AlAs/Al$_{0.0625}$Ga$_{0.9375}$As$_{0.75}$P$_{0.25}$ heterojunction, coherently strained to (001)-oriented InAs | ML-HSE06 + spin-orbit coupling (remark: this method failed a lab check) | band offset VBM(AlAs) − VBM(Al$_{0.0625}$Ga$_{0.9375}$As$_{0.75}$P$_{0.25}$) -0.5 eV
intermetallic VCoMo$_2$ in P4/mmm | ML-r²SCAN | B$_0$ 236 GPa